# Learned estimates of DFT results for materials that may not exist (not first-principles results)

| Compound | Theory | Remark | n-SBH [eV] |
|---|---|---|---|
| monolayer WSi2N4 on CuZn(110) | ML-r²SCAN+rVV10 with HSE06 band edges | this method failed a lab check | 1.49 |
| monolayer antimonene on NiSi2(110) | ML-r²SCAN+rVV10 with HSE06 band edges | this method failed a lab check | 0.77 |
| Bi$_2$Te$_3$ monolayer on a ZrSiS electrode | ML-r²SCAN+rVV10 with HSE06 band edges | this method failed a lab check | -0.26 |
| HfS$_2$ monolayer on an Y (0001) electrode | ML-r²SCAN+rVV10 with HSE06 band edges | this method failed a lab check | 0.32 |
| monolayer antimonene on Re(0001) | ML-r²SCAN+rVV10 with HSE06 band edges | this method failed a lab check | 0.76 |
| TiS$_3$ monolayer on a RuAl (110) electrode | ML-r²SCAN+rVV10 with HSE06 band edges | this method failed a lab check | 0.04 |
| PbI$_2$ monolayer on a W (100) electrode | ML-r²SCAN+rVV10 with HSE06 band edges | this method failed a lab check | 1.17 |
| PbI$_2$ monolayer on a Ti$_3$C$_2$Cl$_2$ electrode | ML-r²SCAN+rVV10 with HSE06 band edges | this method failed a lab check | 0.38 |